Surrogate-model predictions for materials that may not exist:

With ML-HSE06 on a learned potential's paths, we obtain for Zn vacancy diffusion in zinc chromate(VI) (No. 13) (ion charge: 2, path: the easiest) an Em of 1.01 eV.